Estimates for ideal, clean interfaces

surrogate r2SCAN+rVV10 predicts that orthorhombic SrSn(001) grown on zircon-type TbVO4(100) (remark: this method failed a lab check: work of separation) has an interface separation energy of 0.9 J m⁻².